Learned estimates of DFT results (not first-principles results)

Compound  Symmetry  Theory  Electrical resistivity at 300 K [uOhm cm]
Mn₂NiSi  I-4m2, no. 119  ML-r2SCAN  47
Pd₈Au₇In₃  Amm2, no. 38  ML-PBEsol  6.4
Y₂ScTiIr₄  I-43m, no. 217  ML-PBEsol  13.3
Sc₄VTe₃  I4/mmm, no. 139  ML-PBEsol+SOC  83
Sc₂C  P31m, no. 157  ML-PBEsol  41.4
Ni7Al3  P63mc  ML-r2SCAN  25.2
Rb2Pd3  Immm  ML-r2SCAN  21.5
Zr₅Al₁₁Zn₂Au₄  R-3m, no. 166  ML-r2SCAN  30.1
CaAu₃Cd₂  P6₃/mmc, no. 194  ML-r2SCAN  13.4
Nb4Si3GeAs4  Pm  ML-PBEsol+SOC  41.9
HfCr₂  Cmcm, no. 63  ML-PBEsol+SOC  81
Y3Ag2Al7  R-3m  ML-r2SCAN  21.5
Nb₃Os₅B₂  P4/mbm, no. 127  ML-r2SCAN  75
Zr₄PN  Imma, no. 74  ML-r2SCAN  63
Co₂VSe₄  Cm, no. 8  ML-PBEsol+SOC  132
NiZn₅  Immm, no. 71  ML-r2SCAN  8.4